| formula | method | remark | work of separation (WoS) [J/m^2] |
|---|---|---|---|
| NiAl(110) bonded to BeO(101̄0) (wurtzite type) | ML-r2SCAN+rVV10 | this method failed a lab check | 0.61 |
| Cd(0001) bonded to Zr-ended CaZrO₃(010) (orthorhombic perovskite type) | ML-r2SCAN+rVV10 | this method failed a lab check | 0.68 |
| Ni(111) bonded to LaAlO₃(101̄4) (rhombohedral perovskite type) | ML-r2SCAN+rVV10 | this method failed a lab check | 1.47 |
| Cu₃Au(111) bonded to HfO₂(111) (baddeleyite structure) | ML-r2SCAN+rVV10 | this method failed a lab check | 0.90 |
| Pd(001) bonded to Ti₂N(110) (anti-rutile type) | ML-r2SCAN+rVV10 | this method failed a lab check | 4.47 |
| Rh(001) bonded to Sb₂O₃(100) (valentinite type) | ML-r2SCAN+rVV10 | this method failed a lab check | 1.16 |
| CuAu(101) on MoN(0001) (δ-MoN structure) | ML-r2SCAN+rVV10 | this method failed a lab check | 2.19 |
| NiAl(110) bonded to NaTaO₃(001) (orthorhombic perovskite type) | ML-r2SCAN+rVV10 | this method failed a lab check | 1.01 |
| Co(0001) bonded to ZnO(101̄0) (wurtzite type) | ML-r2SCAN+rVV10 | this method failed a lab check | 1.82 |
| Mo(110) bonded to HfGeO₄(001) (scheelite type) | ML-r2SCAN+rVV10 | this method failed a lab check | 2.24 |
| Pb(111) on KCl(001) (rock salt structure) | ML-r2SCAN+rVV10 | this method failed a lab check | 0.23 |
| CoAl(110) bonded to ZrO2-ended BaZrO₃(001) (cubic perovskite type) | ML-r2SCAN+rVV10 | this method failed a lab check | 1.27 |